Estimates, from a fitted model

# ML-estimated characteristic Debye temperature [kelvin]; ML-estimated mean atomic volume [Å³]
Fe5VGa6, 388 13.43
Pb1.84Bi0.16Cu, 149 23.5
Hf2Mn2As2OF2, 263 15.59
Co3.43Mn0.57, 453 11.46
Au7La2, 156 20.9
NaGeNi3, 323 13.86
La3Si, 189 30.6
NiTaGe, 343 14.03
GeBi6S10, 197 24.7
cobalt digermanide, 397 14.39
CdH10Br4N2O, 207 14.13
AlCu3Ru4O12, 510 9.84
SrSnAs (P4/nmm), 216 29.6
Cu3V4Y3, 246 18.43
LaTiRh, 187 21.5
Ce2Ga12Pt0.94Cu0.06, 277 19.20
Co2YB2N (I4/mmm), 552 10.66
Co2BaS3, 280 20.6
Na0.6Ca0.4Cu3Ru4O12, 528 10.14
Ni4SmSe, 329 14.68
Al2ErCaO5, 616 10.68
BaSiAg2Se4, 178 25.8
Co4La4P, 199 22.0
FeKAs (P4/nmm), 243 23.4
SmCdAsO, 279 19.55
Zr0.25Hf0.75As1.4Se0.5, 322 19.35
ZrNbScO3, 510 12.45
ZnSb2PdS2, 245 22.2
InNb3S6, 290 20.7
YNdS3, 304 23.0
Bi0.97Sb0.03, 121 34.8
Li0.88Nb3O0.4N3.6, 483 10.58